Surrogate-model predictions

At the ML-estimated r2SCAN+rVV10 level, Zr(0001) on a ZrN(100) substrate shows an interface separation energy of 3 J/m^2.
At the ML-estimated r2SCAN+rVV10 level, PaIr₃(100) on a SmRh(100) substrate shows an interface separation energy of 4.9 J/m^2.
According to ML-estimated r2SCAN+rVV10, W₂B(211) on a SrMg(110) substrate has an interface separation energy of 2.5 J/m^2.
According to ML-estimated r2SCAN+rVV10, RbCl(100) on a TeO₂(101) substrate has an interface separation energy of 0.4 J/m^2.
According to ML-estimated r2SCAN+rVV10, Cr₂AlC(0001) on a ScRh₃(111) substrate has an interface separation energy of 5.4 J/m^2.
At the ML-estimated r2SCAN+rVV10 level, TmTl(111) on a Ti₅Se₄(110) substrate shows an interface separation energy of 1.4 J/m^2.
According to ML-estimated r2SCAN+rVV10, the Os(0001)/TaN-terminated Ta₂N(101̄1) interface (remark: this method has passed no lab check, and failed one on pairs that react) has a work of interfacial separation per unit area of 3.8 J/m^2.
According to ML-estimated r2SCAN+rVV10, cubic La(100) on a NdCd(110) substrate has an interface separation energy of 1.8 J/m^2.
According to ML-estimated r2SCAN+rVV10, P63/mmc PdTe(0001) on Im-3m Na(110) has an interface separation energy of 1.3 J/m^2.
At the ML-estimated r2SCAN+rVV10 level, Fm-3m Ni(111) on Fm-3m LaTe(100) shows an interface separation energy of 2.3 J/m^2.
According to ML-estimated r2SCAN+rVV10, β-W(100) on an YZn(100) substrate has an interface separation energy of 4.2 J/m^2.
At the ML-estimated r2SCAN+rVV10 level, the Nb(110)/N-terminated Ti₃AlN(001) interface (remark: this method has passed no lab check, and failed one on pairs that react) shows a work of interfacial separation per unit area of 3.6 J/m^2.
At the ML-estimated r2SCAN+rVV10 level, P63/mcm Zr5Al3C(0001) on P-3m1 Sb2Te(0001) shows an interface separation energy of 1.9 J/m^2.
According to ML-estimated r2SCAN+rVV10, Pm-3m YMg(100) on Fm-3m VN(100) has an interface separation energy of 2.2 J/m^2.
According to ML-estimated r2SCAN+rVV10, MoC(112̄0) on a Bi₂Al₄O₉(010) substrate (remark: this method failed a lab check: work of separation) has an interface separation energy of 1.2 J/m^2.
At the ML-estimated r2SCAN+rVV10 level, P63/mmc Cd(0001) on P-3m1 MgO2H2(0001) (remark: this method failed a lab check: work of separation) shows an interface separation energy of 0.3 J/m^2.
According to ML-estimated r2SCAN+rVV10, Ni₂Si(001) on a Ti₂C(110) substrate has an interface separation energy of 4.8 J/m^2.
At the ML-estimated r2SCAN+rVV10 level, SrMg(100) on a PdSi(011) substrate shows an interface separation energy of 2.4 J/m^2.
At the ML-estimated r2SCAN+rVV10 level, ThSe₂(001) on a Rb₂Se₃(110) substrate shows an interface separation energy of 0.8 J/m^2.
According to ML-estimated r2SCAN+rVV10, LaNi₂(111) on a HfW₂(111) substrate has an interface separation energy of 4.5 J/m^2.
At the ML-estimated r2SCAN+rVV10 level, Fm-3m ScSe(100) on Fm-3m NdSb(100) shows an interface separation energy of 0.8 J/m^2.
According to ML-estimated r2SCAN+rVV10, TiAl(101) on a LiH(100) substrate (remark: this method failed a lab check: work of separation) has an interface separation energy of 1 J/m^2.
At the ML-estimated r2SCAN+rVV10 level, VH₂(110) on a NbRh₃(100) substrate shows an interface separation energy of 3.6 J/m^2.
According to ML-estimated r2SCAN+rVV10, ZnGeP₂(110) on a PdS(101) substrate has an interface separation energy of 1.3 J/m^2.